Estimated by a model fitted to DFT

When Sc on Ga's site next to interstitial Cl in wurtzite GaN [P63mc] is calculated with ML-estimated HSE06 (remark: shallow levels aren't counted), the E(+1/0) - E<sub>VBM</sub> is 2.29 eV.